Li3Y3MnAsN4O3 (#63) by ML-r2SCAN shifted to the HSE06 gap → onset of direct absorption at 10 per μm 2.12 eV
Cs$_2$AsTiSe$_4$ (No. 10) by ML-r2SCAN+rVV10 shifted to the HSE06 gap → onset of direct absorption at 10 per μm 1.91 eV
MgLiF$_3$ (No. 161) by ML-r2SCAN shifted to the HSE06 gap → onset of direct absorption at 10 per μm 10.31 eV
NbF$_5$ (No. 2) by ML-r2SCAN+rVV10 shifted to the HSE06 gap → onset of direct absorption at 10 per μm 7.44 eV
Sr$_2$CaSi$_3$Ni$_9$N$_{12}$ (No. 160) by ML-r2SCAN shifted to the HSE06 gap → onset of direct absorption at 10 per μm 2.33 eV
V3H9Cl2CdNO2 (P21/c) by ML-r2SCAN+rVV10 shifted to the HSE06 gap → onset of direct absorption at 10 per μm 4.22 eV
C$_{13}$H$_{13}$NTe$_4$ (No. 2) by ML-r2SCAN+rVV10 shifted to the HSE06 gap → onset of direct absorption at 10 per μm 1.93 eV
H2Cr2O5 (Pbcn) by ML-r2SCAN shifted to the HSE06 gap → onset of direct absorption at 10 per μm 3.01 eV
Ag$_4$CaO$_3$ (No. 63) by ML-r2SCAN shifted to the HSE06 gap → onset of direct absorption at 10 per μm 2.88 eV
MnPaB$_2$O$_6$ (No. 2) by ML-r2SCAN shifted to the HSE06 gap → onset of direct absorption at 10 per μm 3.44 eV
Mg2HgS3 (Fdd2) by ML-r2SCAN shifted to the HSE06 gap → onset of direct absorption at 10 per μm 3.68 eV
RbKCa2Sb2 (P4mm) by ML-r2SCAN+rVV10 shifted to the HSE06 gap → onset of direct absorption at 10 per μm 2.72 eV
W$_2$Cs$_6$O$_9$ (No. 15) by ML-r2SCAN shifted to the HSE06 gap → onset of direct absorption at 10 per μm 6.16 eV
TlSnI3 (Pm-3m) by ML-r2SCAN+rVV10 shifted to the HSE06 gap → onset of direct absorption at 10 per μm 2.07 eV
NaScH$_2$P$_2$O$_8$ (No. 9) by ML-r2SCAN shifted to the HSE06 gap → onset of direct absorption at 10 per μm 7.39 eV
NpCsF$_6$ (No. 148) by ML-r2SCAN shifted to the HSE06 gap → onset of direct absorption at 10 per μm 6.81 eV
C$_{15}$H$_{16}$Cl$_2$N$_2$Ag (No. 2) by ML-r2SCAN+rVV10 shifted to the HSE06 gap → onset of direct absorption at 10 per μm 4.05 eV
KMg4TlSi2F16 (P-1) by ML-r2SCAN shifted to the HSE06 gap → onset of direct absorption at 10 per μm 5.94 eV
In$_5$AgSe$_8$ (No. 82) by ML-r2SCAN+rVV10 shifted to the HSE06 gap → onset of direct absorption at 10 per μm 2.70 eV
NiYIO$_6$ (No. 149) by ML-r2SCAN+U shifted to the HSE06 gap → onset of direct absorption at 10 per μm 5.00 eV
Zn$_4$Tm$_8$Ba$_5$O$_{21}$ (No. 87) by ML-r2SCAN shifted to the HSE06 gap → onset of direct absorption at 10 per μm 6.10 eV
NaCsS (No. 129) by ML-r2SCAN+rVV10 shifted to the HSE06 gap → onset of direct absorption at 10 per μm 4.29 eV
ordered GaAs$_{0.8}$P$_{0.2}$ (No. 82) by ML-r2SCAN+rVV10 shifted to the HSE06 gap → onset of direct absorption at 10 per μm 2.80 eV